Surrogate-model predictions for real and hypothetical materials:

With ML-r²SCAN+rVV10, we obtain for Ga₄Tl₆Ba₃Sb₈As₄ (P1) a shear modulus of 16.4 GPa.